Machine-learning estimates, not calculations

According to ML-estimated HSE06, Ag on Si's site next to Sn on Si's site in 4H-SiC has a pair binding energy for a Fermi level at mid-gap of 0.01 eV.